Estimates, from a fitted model

ML-estimated direct gap [eV]:
GaP0.99Bi0.01: 2.35
CsIn2Sn6H19: 4.08
Al1.02In1.96Ga1.02As0.2P3.8: 2.28
Li2Sc2BeSe5: 2.12
SnS0.71Se0.29 (Pnma): 1.16
Sb3N5: 2.27
sodium gallium selenide Na3GaSe3: 3.07
Tb7CrSe6S6: 1.29
As12S: 1.48
Co4Ti5As2O21: 2.75
lithium gallium phosphide Li3GaP2: 2.30
manganese thallium selenide Mn3Tl2Se4: 1.63
BaDyTlSe3: 2.26
Rb0.3Cs0.7ErS2 (R-3m): 3.94
In0.3Sn0.7S: 1.42
sodium barium aluminum sulfide NaBa2AlS4: 3.70
Os0.6H8Ir0.4Cl6N2: 2.14
ILaTe: 2.23
CsCu3Se2: 1.20
silver copper sulfide Ag1.728Cu0.072S: 1.35
Ga6Se7: 2.11
TiSe1.97S0.03 (P-3m1, trigonal): 0.46
Ge0.11Sn0.89S: 1.31
lanthanum bismuth sulfide La0.64Bi1.36S3: 1.50